Surrogate-model predictions

{"compound": "tetragonal TiAlN2(110) [rock salt (100)] grown on fcc Ag(111)", "method": "ML-predicted r2SCAN+rVV10", "ideal work of separation [J m-2]": 1.26}
{"compound": "R-3c Ba3W2O9(01-12) on I41/amd TiO2(101)", "method": "ML-predicted r2SCAN+rVV10", "ideal work of separation [J m-2]": 0.63}